Approximate values: calculated results with some random noise added.

Property: migration energy (E_m) parallel to [0 0 1]; system: migration of the H interstitial in tetragonal zirconium silicate (I41/amd, zircon-type, q=+1); approximate DFT-r2SCAN value: about 0.5 eV.
Note that the approximate DFT-r2SCAN 3D migration barrier for migration of the H interstitial in cubic silicon (Fd-3m, diamond-cubic, q=-1) is about 0.6 eV.
We report the approximate DFT-r2SCAN 3D migration barrier for He migration by the interstitial mechanism in ZnSe (F-43m, zinc-blende, charge 0) as about 0.46 eV.
Within the approximate DFT-r2SCAN approximation, the 3D migration barrier for Hf migration by the interstitial mechanism in GaSb (F-43m, zinc-blende, charge +1, unpaired electrons: 3) (remark: If the spin changes on the way, to 1 unpaired electrons, the barrier in r2SCAN could be as low as 1.19 eV) takes the value 1.6 eV.
For migration of the Ar interstitial in monoclinic IGZO (P2/m, ordered crystalline, q=0), the migration energy (E_m) parallel to [0 1 0] expected from approximate DFT-HSE06 is 0.6 eV.
For Cl migration by the interstitial mechanism in WS2 (P63/mmc, bulk 2H, charge +1), approximate DFT-r2SCAN gives the migration barrier in the (0 0 1) plane as about 0.08 eV.
The approximate DFT-HSE06 result for the 3D migration barrier of P migration by the vacancy mechanism in ZnTe (F-43m, zinc-blende, on Te's site, paired with a vacancy of Te, charge +1) is 2.5 eV.
Estimated migration energy (E_m) parallel to [0 0 1] for migration of the Cr interstitial in trigonal germania (P3121, α-quartz, q=+2, unpaired electrons: 4) (approximate DFT-HSE06): 0.32 eV.
For the migration energy (E_m) parallel to [0 0 1] of La migration by the vacancy mechanism in SnO2 (P42/mnm, rutile, on Sn's site, paired with a vacancy of Sn, charge -5) (remark: The guest and the vacancy have formal charges of one sign, so they may repel, and be kept together only by the definition), approximate DFT-r2SCAN yields about 3.5 eV.
Note on Fe migration by the interstitial mechanism in BN (F-43m, zinc-blende, charge +2) (remark: At the highest saddle the closed shell isn't the lowest electronic state): 3D migration barrier with approximate DFT-HSE06 is 4.0 eV.
The 3D migration barrier that approximate DFT-HSE06 assigns to migration of the N interstitial in cubic scandia (Ia-3, bixbyite, q=+3) is about 0.54 eV.
Question: For Pd migration by the interstitial mechanism in WS2 (P63/mmc, bulk 2H, charge 0), what is the migration barrier in the (0 0 1) plane in approximate DFT-r2SCAN? Answer: 0.21 eV.
Note on migration of the Pd interstitial in cubic germanium (Fd-3m, diamond-cubic, q=0): 3D migration barrier with approximate DFT-HSE06 is about 0.21 eV.
Based on approximate DFT-HSE06, the 3D migration barrier for migration of the Mn interstitial in rhombohedral aluminum oxide (R-3c, corundum, q=+3, unpaired electrons: 2) (remark: If the spin changes on the way, to 4 unpaired electrons, the barrier in r2SCAN could be as low as 2.45 eV; In HSE06 the form with 4 unpaired electrons is 0.11 eV lower, and its own barrier is 2.27 eV) is estimated at about 3.9 eV.
Question: For Ni-vacancy-assisted migration of Ni-site Co in orthorhombic nickel monosilicide (Pnma, orthorhombic), what is the migration energy (E_m) parallel to [0 1 0] in approximate DFT-r2SCAN? Answer: about 2.51 eV.
Turning to O-vacancy-assisted migration of O-site S in monoclinic zirconium dioxide (P21/c, monoclinic, q=+2), the approximate DFT-r2SCAN migration barrier in the (1 0 0) plane amounts to about 1.73 eV.
For Cl migration by the interstitial mechanism in MoS2 (P63/mmc, bulk 2H, charge -1) (remark: r2SCAN's barrier changed by -0.26 eV from the smaller supercell to the larger, so it may not be converged in the cell's size), approximate DFT-r2SCAN gives the migration barrier in the (0 0 1) plane as 0.93 eV.
